## AgBa3O8Si2 in P21
ML-r2SCAN meta-GGA results
estimated electronic band gap: 0.6 eV

## Cl6Cs2Pd in Fm-3m, (110) face, from the bulk band edges
ML-r2SCAN+rVV10 results
ionisation energy: 7.5 eV

## a-Sb22Te72Se6
ML-r2SCAN+rVV10 results
remark: a learned potential made the glass
modulus of elasticity: 21 GPa

## CLa2Y in P-3m1
ML-r2SCAN, quasi-harmonic to first order results
direction-averaged linear expansion coefficient αL(300 K) computed with the r2SCAN functional: 9 ppm/K

## amorphous SiO2/HfO2 gate stack with 75% Be–25% Ra oxide dipole layer
ML-r2SCAN meta-GGA results
remark: a learned potential made the glass; this method failed a lab check; the HfO2 is largely crystalline
Vth shift: -0.35 V

## zircon-type HfSiO4 (100) deposited on cubic Mg2Ge (111)
ML-r2SCAN+rVV10 with HSE06 band edges results
valence band offset ΔEv (positive if lower in Mg2Ge): -5.6 eV

## CoAl on c-BN(001)
ML-r2SCAN with HSE06 band edges results
remark: this method failed a lab check
Schottky barrier to the conduction band: 2.9 eV

## C9H13NO4 in P21
ML-r2SCAN+rVV10 results
electron effective mass m*: 8 m_0

## amorphous Pr2O3 on 4H-SiC
ML-r2SCAN with hybrid band edges results
remark: a learned potential made the glass; this method failed a lab check; 4f levels left out
conduction band offset ΔEc (positive if lower in 4H-SiC): -0.3 eV

## a-SiO2 with a W3Sn metal gate
ML-r2SCAN meta-GGA results
remark: a learned potential made the glass; this method failed a lab check
gate electrode EWF: 4.4 eV

## Co3Zn4 in C2/m
ML-r2SCAN+rVV10 results
ΔHf: 0.0 eV/atom

## InS6Y3 in Cmc21, (130) face, from the bulk band edges
ML-HSE06 hybrid DFT results
ionisation energy: 6.4 eV

## LaMo2Ge2C in P4/mmm
ML-r2SCAN meta-GGA results
bulk modulus B: 163 GPa

## TaNi3 on CdSe (10-10)
ML-r2SCAN with HSE06 band edges results
remark: this method failed a lab check
Schottky barrier to the conduction band: -0.1 eV

## Sr2Hf7O16 in R-3, (11-20) surface
ML-r2SCAN meta-GGA results
ionisation energy: 5.8 eV

## Sc3RuC4 on BP(001)
ML-r2SCAN with HSE06 band edges results
remark: this method failed a lab check
Schottky barrier to the conduction band: 0.8 eV